Sc3PtCl2Ga3 (P2/m) by ML-DFT (r2SCAN) -> unscreened Drude plasma frequency ħω_p 2.7 eV
SrGe9Cu3 (No. 12) by ML-DFT (r2SCAN) -> unscreened Drude plasma frequency ħω_p 3.3 eV
Ca6InS8 (No. 225) by ML-DFT (r2SCAN) -> unscreened Drude plasma frequency ħω_p 1.4 eV
Nb4SnGe (P4/mcc) by ML-DFT (r2SCAN) -> unscreened Drude plasma frequency ħω_p 2.9 eV
Ba4Sc3Ga6Fe6Pt3 (No. 10) by ML-DFT (r2SCAN) -> unscreened Drude plasma frequency ħω_p 2.1 eV
Sc3Ta2TiCr3Cu5 (No. 189) by ML-DFT (r2SCAN) -> unscreened Drude plasma frequency ħω_p 2.5 eV
La5Ru4Tl (No. 123) by ML-DFT (r2SCAN) -> unscreened Drude plasma frequency ħω_p 4.0 eV
La4RuNi3 (No. 221) by ML-DFT (r2SCAN) -> unscreened Drude plasma frequency ħω_p 4.2 eV
AgCrTaS4 (Imma) by ML-DFT (r2SCAN) -> unscreened Drude plasma frequency ħω_p 2.3 eV
Sn2Ag2Ga3 (No. 12) by ML-DFT (r2SCAN) -> unscreened Drude plasma frequency ħω_p 6.4 eV
SrMgNb2Zn6Ga3 (C2/m) by ML-DFT (r2SCAN) -> unscreened Drude plasma frequency ħω_p 3.3 eV
TmCd (No. 221) by ML-DFT (r2SCAN) -> unscreened Drude plasma frequency ħω_p 4.9 eV
PrNi5B2 (No. 123) by ML-DFT (r2SCAN) -> unscreened Drude plasma frequency ħω_p 3.5 eV
Hf2ZrNi6Sn3 (Cmc21) by ML-DFT (r2SCAN) -> unscreened Drude plasma frequency ħω_p 2.7 eV
Ti2MoAu2 (No. 65) by ML-DFT (r2SCAN) -> unscreened Drude plasma frequency ħω_p 4.1 eV
La2Au12Ga7 (No. 174) by ML-DFT (r2SCAN) -> unscreened Drude plasma frequency ħω_p 3.8 eV